Machine-learning estimates, not calculations

compound  space group  case  functional  result
cuprite Cu2O  -  In on the Cu site next to Ti substituting for Cu  ML-predicted HSE06  binding energy (Fermi level at mid-gap) -0.04 eV
diamond-cubic Ge  Fd-3m  C substituting for Ge in the first coordination shell of one Ni atom in an interstitial position  ML-HSE06  binding energy of the complex formed via C_Ge(0) + Ni_i(0) → C_Ge–Ni_i(0) 0.21 eV
zinc-blende AlAs  F-43m  first-neighbour pair formed by an extra H atom between lattice sites and the F_As substitutional defect  ML-predicted HSE06  pair binding energy (F_As(+2) + H_i(+1) → F_As–H_i(+3)) 0.18 eV
zinc-blende ZnTe  -  Al_Zn substitution paired with niobium replacing a zinc atom  ML-predicted HSE06  fixed-charge binding energy for Al_Zn(+1) + Nb_Zn(+1) → Al_Zn–Nb_Zn(+2) -0.18 eV
alpha-Al2O3  R-3c  Cu_i interstitial beside substitutional B on the Al sublattice  ML-predicted HSE06  binding energy (positive if they attract) (Fermi level at mid-gap) 0.94 eV
cubic BAs  F-43m  one C atom in place of a host As atom directly beside one Y atom in place of a host B atom  surrogate HSE06  binding energy (positive if they attract) (between neutral defects) 1.09 eV
diamond cubic Si  Fd-3m  Lu at a Si site paired with Pd replacing a Si atom  ML-predicted HSE06  binding energy (positive if they attract) (between neutral defects) 1.27 eV
monoclinic HfO2  -  Si_O substitution beside sodium at a hafnium site  ML-HSE06  binding energy, neutral complex from neutral partners 7.71 eV
3C-SiC  -  Sb_C-H_i pair  ML-estimated HSE06  binding energy for E_F pinned at mid-gap -0.24 eV
wurtzite GaN  -  Ag on Ga's site next to interstitial Ga  surrogate HSE06  neutral-state association energy 6 eV
bulk hexagonal BN  -  substitutional La on the B site immediately neighbouring K at an interstitial site  estimated HSE06  fixed-charge binding energy (q = +3) -0.14 eV
bixbyite Y2O3  -  germanium in place of one yttrium atom next to a copper atom at an interstitial site  ML-estimated HSE06  binding energy associated with Ge_Y(-3) + Cu_i(-1) → Ge_Y–Cu_i(-4) 0.67 eV
baddeleyite (ZrO2)  -  Si substituting for Zr next to a W_Zr substitution  ML-estimated HSE06  neutral-state association energy 0.13 eV
zinc-blende GaAs  F-43m  1NN complex of substitutional W on the Ga site with Mo occupying one Ga site  estimated HSE06  equilibrium binding energy at mid-gap 0.23 eV
tetragonal SrTiO3  -  Sn on Sr's site next to a vacancy of O  ML-HSE06  charge-conserving binding energy for Sn_Sr(+2) + v_O(+2) → Sn_Sr–v_O(+4) 0.12 eV
zinc-blende GaP  -  Sb on Ga's site next to Ta on Ga's site  estimated HSE06  energy gain upon Sb_Ga(+2) + Ta_Ga(+2) → Sb_Ga–Ta_Ga(+4) -1.36 eV